ML-r²SCAN gives Ra2Mg(BO3)2 (R-3m, No. 166) a hole Fröhlich coupling constant of 5.3.

ML-r²SCAN gives LiP4N7 (C2/c, No. 15) a hole Fröhlich coupling constant of 2.35.

ML-r²SCAN predicts that Mg2Zn3SeS4 (Pna21) has a hole Fröhlich coupling constant of 1.64.

ML-r²SCAN predicts that BaMg2Hf2O7 (I4/mmm) has a hole Fröhlich coupling constant of 4.5.

ML-r²SCAN predicts that Ba6ScAl(BO3)6 (I-4m2, No. 119) has a hole Fröhlich coupling constant of 10.7.

ML-r²SCAN gives Li4WO5 (P-1, No. 2) a hole Fröhlich coupling constant of 6.7.

ML-r²SCAN predicts that KLi3PbO4 (P-1) has a hole Fröhlich coupling constant of 6.5.

ML-r²SCAN predicts that BeCN (C2/m) has a hole Fröhlich coupling constant of 0.87.

ML-r²SCAN predicts that Al6Cr4Ru2S19 (P212121, No. 19) has a hole Fröhlich coupling constant of 0.96.

ML-r2SCAN+rVV10 and r2SCAN predicts that Li3Y2PuS6 (C2/m) has a hole Fröhlich coupling constant of 4.7.

ML-r²SCAN predicts that SnSe (Pnma, No. 62) has a hole Fröhlich coupling constant of 0.53.

ML-r2SCAN+rVV10 and r2SCAN predicts that NaCl-type TlI has a hole Fröhlich coupling constant of 2.16.

ML-r²SCAN gives Ba2MgHfS5 (Cmc21, No. 36) a hole Fröhlich coupling constant of 3.3.

ML-r²SCAN gives Sc2Al4Ga3FeB6O24 (R-3, No. 148) a hole Fröhlich coupling constant of 5.2.

ML-r2SCAN+rVV10 and r2SCAN gives SrSn2S3 (P21/m) a hole Fröhlich coupling constant of 1.25.

ML-r²SCAN predicts that Ba5Lu2Sb2TeO10 (I-4, No. 82) has a hole Fröhlich coupling constant of 3.5.

ML-r2SCAN+rVV10 and r2SCAN predicts that AgCd2AlTe4 (I-42m, No. 121) has a hole Fröhlich coupling constant of 0.61.

ML-r²SCAN gives Sc2UO6 (Pca21, No. 29) a hole Fröhlich coupling constant of 3.8.

ML-r2SCAN+rVV10 and r2SCAN predicts that SrCaLaZnAs7 (P1) has a hole Fröhlich coupling constant of 0.63.

ML-r²SCAN predicts that CdO2 (Pmc21, No. 26) has a hole Fröhlich coupling constant of 3.3.

ML-r2SCAN+rVV10 and r2SCAN gives Sr3CoAs3S7 (P42/mnm, No. 136) a hole Fröhlich coupling constant of 2.77.

ML-r²SCAN gives GaSc2N3 (Cm, No. 8) a hole Fröhlich coupling constant of 1.17.

ML-r²SCAN predicts that AgInSe2 (I-42d, No. 122) has a hole Fröhlich coupling constant of 0.48.

ML-r²SCAN gives B3As2P (Cc, No. 9) a hole Fröhlich coupling constant of 0.0098.